Machine-learning estimates, not calculations

| compound | case | functional | remark | 0/-1 level, VBM-referenced [eV] |
|---|---|---|---|---|
| monoclinic HfO2 | substitutional Sr on the Hf site and an extra Cr atom between lattice sites side by side | ML-HSE06 | shallow levels aren't counted | 3.3 |